Estimates for ideal, clean interfaces

NiSb(0001) [P6₃/mmc] on MoSe₂(0001) [P6₃/mmc] by surrogate r2SCAN+rVV10 (remark: this method failed a lab check: work of separation) → work of separation 1.35 J/m²
P63/mmc MoS2(0001) on R3m KNO3(11-20) by surrogate r2SCAN+rVV10 → work of separation 0.25 J/m²